Learned estimates of DFT results for real and hypothetical materials:

tetragonal InMgBTe$_4$ (I-4) by ML-DFT-HSE06 => electronic permittivity 7.6
monoclinic Fe$_2$O$_4$ (C2/m) by ML-DFT-HSE06 (remark: without LO-TO splitting) => highest zone-center phonon frequency 795 cm-1
crystalline Y/a-Al$_2$O$_3$ stack, interfacial oxygen 2 nm⁻² by ML-DFT-r2SCAN (remark: a learned potential made the glass) => unrelaxed work of separation 4.3 J/m²
Mg2Nb5In10Pd6 (I4/mmm) by ML-r²SCAN+rVV10 => plasma frequency 2.9 eV
Ru2Pb3As2 (I4/mmm) by ML-DFT-r2SCAN => bulk modulus 53 GPa
monoclinic InAuSr$_2$ (P2$_1$/m), (001) surface plane by ML-r²SCAN+D4 => work function 2.3 eV
orthorhombic Rh$_3$Ir$_{12}$Fe$_{14}$V$_3$Ta$_4$ (Cmmm) by ML-DFT-r2SCAN => phonon-limited resistivity at 300 K 35 μΩ cm
SH5FeP3O10 (C2/c) by ML-DFT-HSE06 => electronic permittivity 2.5
In0.3125Ga0.6875As0.75Sb0.25/In0.0625Al0.9375As on GaAs(001) by ML-HSE06 + SOC (remark: this method failed a lab check) => hole barrier from the first layer into the second 1.0 eV
monoclinic MgK$_2$GeO$_4$ (Pc), $\mathrm{V_{O}}$[0], O-rich regime by ML-DFT-HSE06 => formation energy 4.2 eV
amorphous (TiO2)0.726(Nb2O5)0.223(Ta2O5)0.051 by ML-DFT-r2SCAN (remark: a learned potential made the glass) => static dielectric constant 28
silicon tantalum oxide glass (Si$_{0.65}$Ta$_{0.35}$O$_{2.175}$) by ML-DFT-r2SCAN (remark: a learned potential made the glass) => formation energy -2.9 eV/atom